Values estimated by a neural network (not first-principles results)

Q: What does ML-r²SCAN with HSE06 band edges give for Ir₂Si in contact with ZnO(0001̄) (remark: this method failed a lab check)?
A: The electron barrier is 0.11 eV.

Q: What does ML-r²SCAN+rVV10 give for amorphous (Li₂O)₀.₄₀₂(SiO₂)₀.₄₈₅(Al₂O₃)₀.₁₁₄ (remark: a learned potential made the glass)?
A: The density is 2.45 g/cm³.

Task: estimate the ML-r2SCAN meta-GGA result for the Ca₂Zn₄(NH₂)₃F₉(113) surface (Cmc2₁).
Answer: surface energy 0.43 J/m²

Task: estimate the ML-r2SCAN meta-GGA result for Ba₃Sm₈Cd₆Si₁₂Ru₃ (Pm).
Answer: plasma frequency 1.77 eV

Q: What does ML-r2SCAN meta-GGA give for V₄C₂AsP (P6̄m2)?
A: The mean linear thermal expansion at 300 K is 7.6 ppm/K.

Q: What does ML-optB86b-vdW give for antimony arsenide (P2₁3)?
A: The formation energy is 0.04 eV per atom.

Task: estimate the ML-HSE06 on a learned potential's paths result for K vacancy hopping in K₂ZnSiS₄ (Pmn2₁) (ion charge: 1, path: the easiest).
Answer: migration barrier 0.37 eV

Q: What does ML-r2SCAN meta-GGA give for a dilute S solute in Cu (Fm-3m)?
A: The heat of solution from its element is 0.70 eV.